These calculated values have been blurred a little, so none is exact.

The approximate r²SCAN+rVV10 with HSE06 band edges data give the electron barrier from the substrate into the film for CsPbCl<sub>3</sub>(100) (Pm-3m)/ZnTe(110) (F-43m) as -0.6 eV.
Q: What is the approximate r²SCAN+rVV10 with HSE06 band edges electron barrier from the bottom layer into the top layer for PtSSe on ZrSeS? A: 0.97 eV.
Using approximate r²SCAN+rVV10 with HSE06 band edges, we find that the hole barrier from the film into the substrate for Si(111) (Fd-3m)/InVO<sub>4</sub>(010) (Cmcm) is about 2.29 eV.
In the approximate r2SCAN meta-GGA description of Si diffusing interstitially in orthorhombic YF<sub>3</sub> (q=0), the upper bound on the 3D migration barrier is about 0.68 eV.
Applied to CaZrO<sub>3</sub>(100) (Pnma) with a Rh<sub>2</sub>P(110) (Fm-3m) overlayer (remark: this method failed a lab check: work of separation), approximate r²SCAN+rVV10 gives the interfacial work of separation as 1.0 J/m².
Turning to the TiN(100)/ML phosphorene junction (remark: this method failed a lab check: a barrier's change between two contacts, against spectra), the approximate r²SCAN+rVV10 with HSE06 band edges n-type SBH amounts to 0.0 eV.
When Pb_Ge or Pb_Si at the Si<sub>0.5</sub>Ge<sub>0.5</sub>/Ge(001) heterointerface (1.55×10¹⁴/cm²) (remark: the alloy is an ordered stand-in) is treated with approximate HSE06 hybrid DFT, the energy of segregation to the interface from within Si<sub>0.5</sub>Ge<sub>0.5</sub> is about -0.06 eV.
For a system consisting of Th<sub>3</sub>N<sub>4</sub>(0001) (R-3m) with a ZnAl<sub>2</sub>S<sub>4</sub>(111) (Fd-3m) overlayer, the approximate r²SCAN+rVV10 interfacial work of separation is about 2.1 J/m².
The energy of segregation to the interface from within Al<sub>0.25</sub>Ga<sub>0.75</sub>As that approximate r2SCAN meta-GGA assigns to substitutional Sb on the As site at the Al<sub>0.25</sub>Ga<sub>0.75</sub>As/GaAs(001) interface (1.56×10¹⁴/cm²) is -0.15 eV.
For a system consisting of substitutional F on the O site adjacent to a H interstitial defect in α-SnO (P4/nmm), the approximate HSE06 hybrid DFT pairing energy (neutral defects, > 0 is attractive) is about 0.73 eV.
Going by approximate r2SCAN meta-GGA, the upper bound on the 3D migration barrier for Zr diffusing interstitially in hexagonal La<sub>2</sub>O<sub>3</sub> (q=+2, unpaired electrons: 2) should be 2.55 eV.
For the pairing energy (neutral defects, > 0 is attractive) of substitutional N on the P site adjacent to substitutional S on the P site in zincblende GaP (F-43m), approximate HSE06 hybrid DFT yields 0.18 eV.
The approximate r2SCAN meta-GGA functional places the vacancy–solute binding energy (positive values indicate attraction) for diffusion of the Au<sub>Pt</sub>-V<sub>Pt</sub> complex in fcc Pt at about 0.1 eV.
